Values estimated by a neural network for possibly hypothetical materials (not calculations)

Task: estimate the ML-r2SCAN+rVV10 result for SrO–Al$_2$O$_3$–HfO$_2$ glass (48.8 mol% SrO, 19 mol% Al$_2$O$_3$, 32.1 mol% HfO$_2$) (remark: a learned potential made the glass).
Answer: dens. 5.39 g/cc

Q: What does ML-r2SCAN+rVV10 give for SiO$_2$–Al$_2$O$_3$–CaO glass (62.8 mol% SiO$_2$, 28.2 mol% Al$_2$O$_3$, 9 mol% CaO) (remark: a learned potential made the glass)?
A: The dens. is 2.59 g/cc.

Q: What does ML-r2SCAN+rVV10 give for Bi$_{0.64}$B$_{0.3}$Ta$_{0.06}$O$_{0.81}$N$_{0.5}$ glass (remark: a learned potential made the glass)?
A: The dens. is 7.23 g/cc.

Task: estimate the ML-r2SCAN+rVV10 result for amorphous Zr43La32Ti25 oxide (remark: a learned potential made the glass).
Answer: dens. 5.43 g/cc